The following values are all machine-learning estimates of the named functional's results, rather than calculations or measurements. Some random noise has been added.

Modelling interstitial vanadium next to interstitial platinum in zinc-blende SiGe (ordered alloy) with ML-DFT-HSE06, one finds that the complex binding energy for neutral defects (> 0 is attractive) is 1.07 eV.
ML-r²SCAN+rVV10 predicts the work of separation (relaxed, with the impurity staying on whichever surface gives the lower energy) for TiAl(101) deposited over Mn at 0.81 monolayer coverage on LiCl(110) (remark: this method failed a lab check: a work of adhesion's change between two substrates) to be 0.8 J/m2.
Within ML-DFT-r2SCAN, the segregation energy (negative when the best interface site is more stable than a site inside the semiconductor) for substitutional In placed at the Sr₅Ge₃-on-Si(110) interface (remark: an idealized interface) comes to about -2.1 eV.
Note that the ML-DFT-HSE06 Eb (neutral defects, positive = bound) for a Hf interstitial paired with the S interstitial (Hfᵢ–Sᵢ) in monoclinic HfO₂ is 5.16 eV.
Next is the N–Cr complex (N_Si–Cr_i) in zinc-blende SiGe (an ordered alloy), where ML-DFT-HSE06 puts the pairing energy (> 0 is attractive) for neutral defects at 2.6 eV.
What does ML-r²SCAN+rVV10 give for the work of separation after relaxation of a layer of Pt(001) on a substrate of IrO₂(100) with S at an areal density of 9.4 nm^-2 sandwiched between them (remark: this method has passed no lab check, and failed one on pairs that react)? about 1.06 J/m2.
What does ML-DFT-HSE06 give for the binding energy (positive if they attract) (between neutral defects) of H on N's site next to interstitial Fe in beta-Si3N4 (P63/m)? 4.5 eV.
Going by ML-DFT-HSE06, the trap binding energy (last interstitial only, all species neutral, positive if trapped) for an interstitial Fe atom trapped by a vacancy with two Te on neighbouring lattice sites in diamond-cubic Ge should be about 2.5 eV.
Next is an interstitial Ru atom at the interface of a-Lu₂O₃ on Ge(001) (remark: an idealized interface; a learned potential made the glass), where ML-DFT-r2SCAN puts the interface segregation energy (lowest-energy interface site minus semiconductor bulk site) at about -0.1 eV.
What does ML-DFT-r2SCAN give for the segregation energy per dopant atom of the a-TaYO₄/Si(001) interface with an interstitial Cr atom (remark: an idealized interface; a learned potential made the glass)? 0.3 eV.
Using ML-DFT-HSE06, we find that the binding energy (positive if they attract) (between neutral defects) for interstitial B next to interstitial Sc in CuAu-I ordered InGaAs2 (P-4m2, an ordered alloy) is 1.9 eV.
Here the total vacancy-dopant binding energy for a single Sb3PV defect in diamond cubic Si (Fd-3m) (remark: all defects neutral) is given by ML-DFT-HSE06 as 6.3 eV.
At the ML-DFT-r2SCAN level, the relaxed work of separation (impurity left on the energetically preferred surface) for Cd(0001) on SnO(001) with B at 0.80 monolayer coverage between them (remark: not checked against measurements) is 0.0 J/m2.
Method: ML-DFT-HSE06; property: binding energy (neutral pair relative to its separate neutral parts, positive if bound); structure: MoSe₂ monolayer with one Bi atom in place of a host Se atom sitting right next to an empty Se lattice site; value: about 1.5 eV.
Next is an overlayer of Sn(100) on HfN(001) with 7.1 atoms of Cr per square nanometre at the buried interface (remark: this method has passed no lab check, and failed one on pairs that react), where ML-r²SCAN+rVV10 puts the film-substrate work of separation (including relaxation, with the impurity remaining on the surface where it is more stable) at 3.70 J/m2.
